{"compound": "La3Mn4O5", "space_group": "P-6m2, #187", "method": "ML-r2SCAN", "predicted band gap [eV]": 0.0}
{"compound": "Ti4Pt2Ga5", "space_group": "C2/c, #15", "method": "ML-r2SCAN", "predicted band gap [eV]": 0.0}
{"compound": "PbAu3O6", "space_group": "P63, #173", "method": "ML-r2SCAN", "predicted band gap [eV]": 0.0}
{"compound": "ZrTiMo14", "space_group": "Cmmm, #65", "method": "ML-r2SCAN", "predicted band gap [eV]": 0.0}
{"compound": "Sc7Nb3C3N16", "space_group": "C2, #5", "method": "ML-r2SCAN", "predicted band gap [eV]": 1.4}
{"compound": "La7TmW12O48", "space_group": "Cm, #8", "method": "ML-r2SCAN", "remark": "4f levels left out", "predicted band gap [eV]": 4.8}
{"compound": "NiMnGe2O6", "space_group": "R-3, #148", "method": "ML-r²SCAN+U+rVV10", "predicted band gap [eV]": 2.6}
{"compound": "K2Be2O3", "space_group": "P21/c, #14", "method": "ML-r2SCAN", "predicted band gap [eV]": 4.2}